Approximate values: calculated results with some random noise added.

The approximate r²SCAN result for the metastable (1+/0) charge transition level above the VBM of an O self-interstitial complexed with Hf replacing In (O_i–Hf_In) in bixbyite indium oxide is about 1.5 eV.
According to approximate HSE06, the barrier to migration along the (0 0 1) plane for Pt_i diffusion in gallium nitride (P6_3mc, wurtzite, q=0) equals 1.13 eV.
Within the approximate r²SCAN+rVV10 with HSE06 band edges approximation, the valence band step from ZnP2 to Ag2BaSnSe4 for I222 Ag2BaSnSe4(001) on P43212 ZnP2(001) takes the value about 0.16 eV.
Q: What is the approximate r²SCAN maximum saddle-point energy of jumps in which the solute moves for Vac_Zn-mediated Al_Zn diffusion in zinc oxide (P6_3mc, wurtzite, q=-1)? A: 2.04 eV.
Our approximate HSE06 estimate of the E_seg (relative to bulk GaAs) for substitutional Be on the Al or Ga site at the Al0.25Ga0.75As/GaAs(001) heterointerface (1.56×10¹⁴/cm²) is 0.1 eV.
The table lists the approximate r²SCAN+rVV10 with HSE06 band edges valence band step from HfNBr to In2Se3-tet for monolayer HfNBr stacked on monolayer In2Se3-tet (remark: this method failed a lab check: barrier for holes) as 1.39 eV.
The approximate r²SCAN functional places the (0/2-) charge transition level above the VBM for interstitial H next to interstitial H in Si2N2O (Cmc21) (remark: the host may rearrange around H_i–H_i(-2)) at 5.30 eV.
Approximate r²SCAN+rVV10 puts the rigid work of separation for monolayer PtSe2 in contact with Re(0001) at about 2.4 J/m².
